Estimated by a model fitted to DFT

Task: estimate the estimated r2SCAN+rVV10 result for tetragonal YSi2(001)/ZnAl2Se4(100) (remark: this method failed a lab check: work of separation).
Answer: separation work 0.55 J m-2

Q: What does estimated r2SCAN+rVV10 give for SnS2(0001)/YI3(0001)?
A: The separation work is 0.2 J m-2.

Task: estimate the estimated r2SCAN+rVV10 result for Pm-3n W(110) on F-43m AlSb(110) (remark: this method failed a lab check: work of separation).
Answer: separation work 2.67 J m-2

Q: What does estimated r2SCAN+rVV10 give for fcc Co(110)/YMg(110)?
A: The separation work is 3.04 J m-2.

Task: estimate the estimated r2SCAN+rVV10 result for I4/mcm CuAl2(110) on P63/mmc MnSb(10-10).
Answer: separation work 1.52 J m-2

Task: estimate the estimated r2SCAN+rVV10 result for FeCo(110)/Dy(0001).
Answer: separation work 3.45 J m-2

Task: estimate the estimated r2SCAN+rVV10 result for Pm-3m ScAl3(111) on I4/mmm NbPd3(112).
Answer: separation work 3.96 J m-2

Q: What does estimated r2SCAN+rVV10 give for Pnma Ni3B(001) on P63/mmc NiSb(10-10)?
A: The separation work is 2.97 J m-2.

Task: estimate the estimated r2SCAN+rVV10 result for hexagonal C(0001)/Sr2Ru3O10(100).
Answer: separation work 0.38 J m-2

Q: What does estimated r2SCAN+rVV10 give for P3121 BaZnO2(01-12) on Fm-3m SrF2(110)?
A: The separation work is 1.02 J m-2.

Q: What does estimated r2SCAN+rVV10 give for BaNbO3(110)/Co2B(101)?
A: The separation work is 1.96 J m-2.

Task: estimate the estimated r2SCAN+rVV10 result for Ac2O3(0001)/Mg3BN3(10-12).
Answer: separation work 1.54 J m-2